Estimated by a model fitted to DFT

* tetragonal Pb2ZrTiO6(100) [perovskite (110)] covered by hexagonal MnSb(10-10): ML-estimated r2SCAN+rVV10 (remark: this method failed a lab check: work of separation) W_sep 1.07 J/m²
* film of Cd(0001) on BeO(10−10): ML-estimated r2SCAN+rVV10 (remark: this method failed a lab check: a work of adhesion's change between two substrates) W_sep 0.39 J/m²